Formula & Symmetry & System & Functional & Remark & Result \\
\hline
ordered Sr$_{0.5}$Ca$_{0.5}$P & No. 189 & carbon replacing phosphorus (C$_{P}$) & ML-r2SCAN+rVV10 with HSE06 band edges & further charges may be stable & trap depth E$_c$ − E$_t$ (0/−1) 0.2 eV \\
ordered ZnTe$_{0.8}$S$_{0.2}$ & No. 44 & lithium replacing zinc (Li$_{Zn}$) & ML-r2SCAN+rVV10 with HSE06 band edges & further charges may be stable & trap depth E$_c$ − E$_t$ (0/−1) 2.0 eV \\
ordered Cd$_{0.125}$Zn$_{0.875}$InAlO$_4$ & No. 42 & - & ML-DFT (r2SCAN) & - & cell volume per atom 11 Å^3/atom \\
IrRhGaSi & No. 216 & - & ML-DFT (r2SCAN) & - & lowest plasmon energy ħω_pl 21 eV \\
La$_2$Zn$_3$Al$_4$V & No. 115 & - & ML-DFT (r2SCAN) & - & luminous transmittance T$_{lum}$ for a 10 nm thin film 19 % \\
La$_3$Pd$_4$Au$_4$ & No. 71 & - & ML-DFT (r2SCAN) & - & 700–1350 nm absorption cross section per volume of a sphere in water in the small-particle limit 6.7 μm²/μm³ \\
La$_2$InMg$_7$ & No. 99 & - & ML-DFT (r2SCAN) & - & S-wave velocity V$_S$ 2.5 km s⁻¹ \\
AcLa$_2$Tm$_3$O$_9$ & No. 2 & - & ML-r2SCAN shifted to the HSE06 gap & - & Abbe's number 44 \\
Li$_7$N$_2$H & No. 166 & - & ML-r2SCAN shifted to the HSE06 gap & - & Δn (long-wavelength limit) 0.09 \\
Y2VO4 & I4/mmm & - & ML-DFT (r2SCAN) & - & cohesion energy calculated with SO coupling 6.7 eV atom⁻¹ \\
Ba4Hf3Zr3S16 & P31m & - & ML-r2SCAN+rVV10 & - & cell volume per atom 26 Å^3/atom \\
LaErPt$_2$Ge$_4$ & No. 71 & - & ML-DFT (r2SCAN) & - & interband contribution to ε$_2$ at 1.25 eV 19 \\